| formula | method | remark | n-type Schottky barrier height [eV] |
|---|---|---|---|
| WIr3 on ZnSe(110) | ML-r2SCAN with HSE06 band edges | this method failed a lab check | 0.81 |
| lanthanum monosulfide/SiGe (001) metal-semiconductor junction | ML-r2SCAN with HSE06 band edges | this method failed a lab check | 0.76 |